Neither calculated nor measured, every value below is a machine-learned model's estimate of what the named method would find. Some random noise has been added.

In this work, the interfacial work of separation for Ag(111) bonded to Ta-terminated TaB2(0001) with 1.0e15 Cl atoms per square centimetre in between (remark: this method has passed no lab check, and failed one on pairs that react) at the surrogate r2SCAN+rVV10 level is about 0.6 J/m².
Next is one Ta atom in an interstitial position at the boundary between Si(111) and a film of Hf5Ge3 (Mn5Si3 type) (remark: an idealized interface), where surrogate r²SCAN puts the segregation energy (energy change on moving the dopant from inside the semiconductor to its most stable interface site) at -3.4 eV.
The entry for the Ag(001)/MoB2(10-14) junction incorporating Si at a coverage of 0.56 ML (remark: this method has passed no lab check, and failed one on pairs that react) records the surrogate r2SCAN+rVV10 relaxed separation energy per unit area as 2.17 J/m².
Entry for the Pd(111)/NbN(001) junction incorporating O at a coverage of 0.53 ML (remark: this method has passed no lab check, and failed one on pairs that react): surrogate r2SCAN+rVV10 work of separation = 1.0 J/m².
The value we adopt for the surrogate r²SCAN segregation energy (best interface site versus semiconductor bulk, negative values favour pile-up) of an interface between alpha-FeSi2 (tetragonal) and Ge(100) containing Au at an interstitial site (remark: an idealized interface) is -2.6 eV.
Q: What is the surrogate r2SCAN+rVV10 relaxed interfacial work of separation for Al(001) on corundum-type Al2O3(0001) with 7.2e14 Ti atoms per square centimetre where the two meet (remark: this method failed a lab check: a work of adhesion's change between two substrates)? A: about 1.65 J/m².
Going by surrogate HSE, the defect-pair binding energy for MoS2 monolayer with Se on the S sublattice sitting right next to Ge on the Mo sublattice (remark: all defects neutral) should be 0.1 eV.
The binding energy (positive if they attract) (between neutral defects) for a Sc-on-Ge substitution complexed with a Ni-on-Ge substitution (Sc_Ge–Ni_Ge) in zincblende Si0.5Ge0.5 (ordered alloy), according to surrogate HSE, is 0.94 eV.
The surrogate r²SCAN segregation energy for an interstitial Ti atom at the boundary between Si(111) and a film of Ir (remark: an idealized interface) is about -2.0 eV.
Within surrogate HSE, the complex binding energy (positive if bound) for neutral defects for the Se–Au complex (Se_Si–Au_Si) in silicon comes to 1.76 eV.
Based on surrogate r²SCAN, the segregation energy (final minus initial energy as the dopant leaves the semiconductor interior for the best interface site) for one Ag atom in an interstitial position at the plane of contact between VPt2 and Si(110) (remark: an idealized interface) is estimated at -2.04 eV.
